| crystal | symmetry | theory | result |
|---|---|---|---|
| C<sub>2</sub>GeSTa<sub>4</sub> | P-6m2, no. 187 | ML-r2SCAN meta-GGA | stiffness coefficient c<sub>11</sub> 343 GPa |
| Mg2SnI6 | R3m | ML-r2SCAN+rVV10 shifted to the HSE06 gap | birefringence at 589 nm 0.087 |
| Rb<sub>2</sub>ZnCl<sub>4</sub>(001)/trigonal SiO<sub>2</sub>(01-11) junction | - | ML-r2SCAN+rVV10 with HSE06 band edges | ΔE<sub>c</sub> (Rb<sub>2</sub>ZnCl<sub>4</sub> relative to SiO<sub>2</sub>) -0.63 eV |
| CMgO<sub>5</sub>Si | Fm-3, no. 202 | ML-r2SCAN+rVV10 | electron density-of-states effective mass 0.79 m₀ |